Compound, Symmetry, System, Method, Remark, Result
CaTaSbP2O11, "P2_1, monoclinic", -, ML-r2SCAN, -, shear modulus G 52 GPa
a-Ti0.9Nb0.1O1.25N0.53–ML WS2 interface, -, -, ML-r2SCAN with hybrid band edges, a learned potential made the glass; this method failed a lab check, electron tunneling barrier -0.08 eV
amorphous Hf64Ga36 oxide, -, -, ML-r2SCAN+rVV10, a learned potential made the glass, formation energy -3.17 eV per atom
AgCuMgF6, "C2/c, monoclinic", -, ML-r2SCAN+U, -, K0 70 GPa
Y2Be17, "R-3m, rhombohedral", (0001) face, ML-RPBE, -, H adsorption energy (RPBE) -0.77 eV
amorphous B52Pd48 oxide, -, -, ML-r2SCAN+rVV10, a learned potential made the glass, formation energy -1.69 eV per atom
SrLaAs2Se6, "P2_1/c, monoclinic", "(011) face, from the bulk band edges", ML-HSE06, -, IP 5.30 eV
ordered Ga0.5Al0.5Sb, "I-42d, tetragonal", aluminum-site nickel (Ni_Al), ML-DD-RSH-CAM, further charges may be stable, (+/0) CTL above the VBM 0.01 eV
Ra3Sc2TeO9, "P6_3mc, hexagonal", at a temperature of 300 K, ML-r2SCAN, -, isotopically pure lattice thermal conductivity 2.39 W/(m·K)
Ti3TaS8, "R-3m, rhombohedral", -, ML-r2SCAN+rVV10, -, K0 41.0 GPa
NaSbO3/YIn0.75Lu0.25O3 on La0.5Bi0.5In0.5Lu0.5O3(001), -, -, an ML model of a dielectric-dependent hybrid + SOC, this method failed a lab check, valence-band offset (NaSbO3 minus YIn0.75Lu0.25O3) -0.54 eV
Ba8AuGa2, "C2/m, monoclinic", (10-1) face, ML-r2SCAN, -, work function φ 2.21 eV